To the reader: each result here is what a machine-learned model estimates the named functional would give, not a calculation or measurement. Some random noise has been added.

The ML-estimated DFT-HSE06 value of the binding energy Eb (energy released on pairing) for neutral pair from neutral constituents for the Cu_{Si}–Co_{Si} pair in Si is 0.58 eV.
The bulk-to-interface segregation energy for N occupying one Si site located at the SiGe(100)/RhSi boundary (remark: an idealized interface), according to ML-estimated DFT-r2SCAN, is about -3.75 eV.
The binding energy Eb for neutral pair from neutral constituents (isolated defects minus complex) obtained with ML-estimated DFT-HSE06 for a pair made of Ag incorporated on the Si sublattice and an interstitial B atom in zinc-blende SiGe (long-range-ordered alloy) is 2.6 eV.
As for the P_Zn–Nb_Zn center in ZnTe (F-43m, No. 216), the binding energy of the complex (positive if bound) for neutral pair from neutral constituents with ML-estimated DFT-HSE06 comes out at about 1.09 eV.
The predicted impurity-modified work of separation for a film of Ru(0001) on LaAlO3(10-10) with 7.9e14 C atoms per square centimetre at the interface (remark: not checked against measurements), using ML-estimated DFT-r2SCAN, is about 1.3 J/m^2.
Our ML-estimated DFT-HSE06 estimate of the binding energy (positive if they attract) (between neutral defects) for the Mn$_\text{i}$-Mo$_\text{i}$ associate in tetragonal SnO is 0.93 eV.
For an interstitial B atom added to a cluster of three In substituted next to a vacancy in Si-I (remark: all defects neutral), the interstitial-to-cluster binding energy expected from ML-estimated DFT-HSE06 is 3.7 eV.
Within the ML-estimated DFT-HSE06 approximation, the E_b (neutral defects, isolated defects minus complex) for a Cu interstitial neighboring a Li interstitial in 3C-CSi takes the value 1.28 eV.
Turning to a vacancy left by a missing W atom and the S adatom on neighbouring sites in 1L-WS2, the ML-estimated DFT-HSE06 binding energy (neutral pair relative to its separate neutral parts, positive if bound) amounts to about 1.9 eV.
Evaluating the pairing energy for neutral defects (> 0 is attractive) for the Mnᵢ–Sᵢ complex in 2H-WSe₂ with ML-estimated DFT-HSE06 gives 0.9 eV.
This section concerns interstitial C next to interstitial Ta in diamond-cubic Ge (Fd-3m), whose pairing energy (energy cost of separating the pair) for neutral defects in ML-estimated DFT-HSE06 is 2.6 eV.
In ML-estimated DFT-HSE06, the stepwise interstitial binding energy associated with diamond-cubic Ge (Fd-3m) containing one H atom in an interstitial position attached to a complex of one vacancy and two Sn on adjoining lattice sites (remark: all defects neutral) is 1.91 eV.
The value we adopt for the ML-estimated r2SCAN+rVV10 relaxed interfacial work of separation of Ta(110) on AlF3(10-10) with 12.5 C atoms per square nanometre where the two meet (remark: this method failed a lab check: a work of adhesion's change between two substrates) is about 1.5 J/m^2.
[ML-estimated DFT-HSE06] The binding energy (positive if they attract) (between neutral defects) for Na on Si's site next to Y on Si's site in HfSiO4 (I41/amd) is about 0.7 eV.
